Estimates for ideal, clean interfaces

formula & functional & remark & work of separation W_sep [J m⁻²] \\
\hline
P63/mmc Os(0001) on R3m BaTiO3(11-20) & ML-estimated r²SCAN+rVV10 & this method failed a lab check: work of separation & 1.34 \\
Fm-3m RbCl(110) on Pm-3m LaAlO3(110) & ML-estimated r²SCAN+rVV10 & - & 0.51 \\
Li(110)/MgGa2O4(001) interface & ML-estimated r²SCAN+rVV10 & this method failed a lab check: a work of adhesion's change between two substrates & 1.49 \\
Nb2AlC(0001)/Si(111) & ML-estimated r²SCAN+rVV10 & this method failed a lab check: work of separation & 3.78 \\
Fm-3m KBr(110) on Cc Cu2SnS3(010) & ML-estimated r²SCAN+rVV10 & - & 0.37 \\
Cmmm Nb5B6(010) on Fm-3m HfB12(100) & ML-estimated r²SCAN+rVV10 & - & 4.88 \\
Pnma PtGe(001) on Pm-3m NdHg(110) & ML-estimated r²SCAN+rVV10 & - & 2.36 \\
C2/m Ni3Sn4(20-1) on R-3 Mo3Te4(11-20) & ML-estimated r²SCAN+rVV10 & - & 0.91 \\
Ce(001) on ZrO2(001) (baddeleyite structure) & ML-estimated r²SCAN+rVV10 & this method failed a lab check: a work of adhesion's change between two substrates & 2.09 \\
SrTa4O11(10-12)/ZnTe(110) & ML-estimated r²SCAN+rVV10 & - & 0.79 \\
ZrSi2(010)/β-W(111) & ML-estimated r²SCAN+rVV10 & - & 5.15 \\
NiAl(110)/ZrB2(0001) & ML-estimated r²SCAN+rVV10 & - & 4.19 \\
Nd2O3(0001)/BaO2H2(001) & ML-estimated r²SCAN+rVV10 & - & 1.02 \\
Pmc21 InGaN2(110) [wurtzite (10-10)] on P-31m PbSb2O6(10-11) & ML-estimated r²SCAN+rVV10 & - & 1.24 \\
CaI2(0001)/ThO2(111) & ML-estimated r²SCAN+rVV10 & - & 0.26 \\
Si2CN4(100)/BaSe(100) & ML-estimated r²SCAN+rVV10 & - & 0.83 \\